Rough figures, taken from calculations and perturbed at random

Compound  System  Method  Remark  Trap depth E_c − E_t (-3/-4) [eV]
α-aluminum(III) oxide  Ti replacing Al next to C replacing Al (Ti_{Al}–C_{Al})  approximate HSE06 hybrid DFT  C_Al–Ti_Al(-3) has rearranged away from the named sites; C_Al–Ti_Al(-4) has rearranged away from the named sites; the host may rearrange around C_Al–Ti_Al(-4)  1.84